Machine-learning estimates, not calculations

Formula	Space group	System	Functional	Result
diamond cubic silicon	Fd-3m, #227	defect pair of Ag at a substitutional site and Pd at a substitutional site	surrogate HSE06	complex binding energy (Fermi energy at mid-gap, isolated defects minus complex) 1.58 eV
wurtzite gallium(III) nitride	-	defect pair of a Nb dopant on a Ga site and a Sc dopant on a Ga site	ML-HSE06	complex binding energy (Nb_Ga^•• + Sc_Ga^× -> (Nb_Ga-Sc_Ga)^••, isolated defects minus complex) 0.2 eV
4H-silicon carbide	-	defect pair of a B dopant on a C site and the Co interstitial	surrogate HSE06	complex binding energy (B_C^× + Co_i^•• -> (B_C-Co_i)^••, isolated defects minus complex) 1.54 eV
monoclinic hafnia	P21/c, #14	defect pair of a Ti dopant on a Hf site and the K interstitial	ML-HSE06	complex binding energy (Ti_Hf^• + K_i^• -> (Ti_Hf-K_i)^••, isolated defects minus complex) 0.36 eV
monoclinic ZrO2	P21/c	In on Zr's site next to Na on Zr's site	ML-estimated HSE06	complex binding energy (Fermi energy at the conduction band edge, isolated defects minus complex) -0.44 eV